| Formula | Symmetry | Case | Functional | Remark | Result |
|---|---|---|---|---|---|
| fcc copper | - | germanium dissolved at low concentration | ML-r2SCAN meta-GGA | - | heat of solution ΔH_sol from the pure element 0.05 eV |
| TlYGeSe3 | P21/m | neutral point defect V_Ge, germanium chemical potential at its upper limit | ML-r²SCAN+rVV10 | - | E_form 1.07 eV |
| C4H6N2O4Se | P-1 | - | ML-r²SCAN+rVV10 | - | hole mass 6.6 m_0 |
| MgMnVO6 | Fmm2 | - | ML-HSE06 hybrid DFT | - | predicted bandgap 1.19 eV |
| H2C3N7 | P-1 | - | ML-r²SCAN+rVV10 | - | effective mass of electrons 6.5 m_0 |
| SrCrCoPdP3 | P21/m | - | ML-r2SCAN meta-GGA | - | plasma frequency ωp 2.38 eV |
| Li2V2NpS6 | C2/m | - | ML-r2SCAN meta-GGA | - | effective mass of electrons 4.0 m_0 |
| Sc5GaIn2 | Amm2 | - | ML-r2SCAN meta-GGA | - | plasma frequency ωp 2.02 eV |
| Mn(VO)2(PO4)2·4H2O | I4/m | - | ML-r²SCAN+U | - | static relative permittivity 7.6 |
| monolayer GaS on As(0001) | - | - | ML-r²SCAN+rVV10 | - | unrelaxed work of adhesion 0.22 J m⁻² |
| Ag2InAlSe4 | P-3m1 | - | ML-r2SCAN meta-GGA | without LO-TO splitting | highest-frequency Γ mode without LO–TO splitting 316 cm-1 |
| BiY3W4 | Pmmm | - | ML-r2SCAN meta-GGA | - | predicted bandgap 0.00 eV |
| amorphous Se73Sr13Al9Y5 oxynitride with 23% N | - | - | ML-r2SCAN meta-GGA | a learned potential made the glass | predicted energy gap including band tails 2.55 eV |
| K3Y3AgCa4GaSe3S9 | P3 | - | ML-r2SCAN meta-GGA | - | K0 48.0 GPa |
| ZnMgS (Zn fraction 0.0625)–GaPSb (Sb fraction 0.25) heterointerface on InP(001) | - | - | ML-HSE06+SOC | this method failed a lab check | conduction band offset (second layer relative to the first layer) -0.58 eV |
| K2MgSiS4 | P4/nbm | F on S's site, in the growth that favours it most | ML-r²SCAN with HSE06 band edges | further charges may be stable | formation energy for EF in the middle of the band gap 1.35 eV |
| a-Sm2O3 on In2AsP | - | - | ML-r²SCAN with hybrid band edges | a learned potential made the glass; this method failed a lab check; 4f levels left out | conduction band offset (insulator relative to the semiconductor) 2.49 eV |
| Gd5Y3O12 | I212121 | calculated at 300 K | ML-r2SCAN meta-GGA | - | isotopically pure lattice thermal conductivity 10.1 W/(m K) |
| amorphous Sb0.15Te0.2Se0.65 | - | - | an ML model of a learned potential | - | volumetric mass density 4.99 g/cm3 |
| amorphous Cu77Bi23 oxide | - | - | ML-r²SCAN with HSE06's shift | a learned potential made the glass; this method failed a lab check | predicted Eg (Tauc) 3.09 eV |
| amorphous Ga0.13Te0.74S0.13 | - | - | an ML model of a learned potential | - | volumetric mass density 5.34 g/cm3 |
| TaSi2Ir5O19 | P1 | oxygen vacancy hopping, path: the easiest | ML-r²SCAN on a learned potential's paths | - | diffusion barrier 1.39 eV |
| La6Ga2GeSb8 | R-3m | - | ML-r²SCAN+rVV10 | - | rigidity modulus 31.3 GPa |
| ScPd2Ga contact on AlGaSb2 (001) | - | - | ML-r²SCAN with HSE06 band edges | this method failed a lab check | barrier height ΦBn 0.33 eV |
| Y12AsCo5 | Immm | - | ML-r2SCAN meta-GGA | - | K0 55 GPa |
| CsLaSeO | R3m | - | ML-r²SCAN+rVV10 | - | K0 45.3 GPa |
| P3121 BeF2(10-10) on I-42d CuInSe2(101) | - | - | ML-r²SCAN+rVV10 | this method failed a lab check | work of separation 0.62 J m⁻² |
| orthorhombic silver indium disulfide | - | point defect Mg_In, at the defect's most favorable μ limit | ML-r²SCAN with HSE06 band edges | further charges may be stable | formation energy for EF in the middle of the band gap 0.50 eV |
| LaHfNbN3 | P21/m | neutral point defect V_N, nitrogen chemical potential at its upper limit | ML-r2SCAN meta-GGA | - | E_form 3.33 eV |
| amorphous Pb0.49Ge0.19Si0.23S0.09 | - | - | ML-r2SCAN meta-GGA | a learned potential made the glass | static dielectric constant 26.1 |
| In0.1875Al0.5625Ga0.25Sb–GaSb heterointerface on GaAs(001) | - | - | ML-HSE06+SOC | this method failed a lab check | conduction band offset (second layer relative to the first layer) 0.21 eV |
| amorphous Si0.8Sc0.2O1.63N0.18 on InAs | - | - | ML-r²SCAN with hybrid band edges | a learned potential made the glass; this method failed a lab check | conduction band offset (insulator relative to the semiconductor) 4.59 eV |